Estimates for ideal, clean interfaces

1. PdCoO2(01-12)/Hf(0001) interface: estimated r²SCAN+rVV10 ideal work of separation (W_sep) 4.56 J/m^2
2. TbAs(100)/ZnP2(001) interface: estimated r²SCAN+rVV10 (remark: this method failed a lab check: work of separation) ideal work of separation (W_sep) 0.76 J/m^2
3. HoHg(100)/ZnGa2Te4(100) interface: estimated r²SCAN+rVV10 (remark: this method failed a lab check: work of separation) ideal work of separation (W_sep) 2.03 J/m^2
4. hexagonal NbN(10-10)/FeCo(110) interface: estimated r²SCAN+rVV10 ideal work of separation (W_sep) 3.21 J/m^2
5. NbP(001)/SrMg2Sb2(0001) interface: estimated r²SCAN+rVV10 (remark: this method failed a lab check: work of separation) ideal work of separation (W_sep) 1.92 J/m^2
6. Fm-3m PaN(111) on P63/mmc Ti2GaC(10-10): estimated r²SCAN+rVV10 ideal work of separation (W_sep) 2.4 J/m^2
7. PdSb2(111)/LaNi2(111) interface: estimated r²SCAN+rVV10 ideal work of separation (W_sep) 2.68 J/m^2
8. Nb3Pt(111)/Ta2C(01-11) interface: estimated r²SCAN+rVV10 ideal work of separation (W_sep) 3.98 J/m^2
9. Pbam Ru5Si3(110) on P63/mmc MnSb(10-10): estimated r²SCAN+rVV10 ideal work of separation (W_sep) 2.97 J/m^2
10. SrSn(010)/Ba2ZnO3(001) interface: estimated r²SCAN+rVV10 (remark: this method failed a lab check: work of separation) ideal work of separation (W_sep) 1.02 J/m^2
11. Dy(0001)/YbHg(111) interface: estimated r²SCAN+rVV10 ideal work of separation (W_sep) 1.92 J/m^2
12. Fe(100)/Sr(0001) interface: estimated r²SCAN+rVV10 ideal work of separation (W_sep) 1.65 J/m^2
13. P63/mmc Hf(10-10) on Fddd TiSi2(111): estimated r²SCAN+rVV10 ideal work of separation (W_sep) 3.8 J/m^2
14. Ni(111)/Ag2BaSnS4(100) interface: estimated r²SCAN+rVV10 (remark: this method failed a lab check: work of separation) ideal work of separation (W_sep) 1.83 J/m^2
15. Fm-3m LaSe(100) on I-42m Ag2ZnSnS4(001): estimated r²SCAN+rVV10 (remark: this method failed a lab check: work of separation) ideal work of separation (W_sep) 1.5 J/m^2
16. FeS2(100)/CsPbCl3(100) interface: estimated r²SCAN+rVV10 ideal work of separation (W_sep) 0.61 J/m^2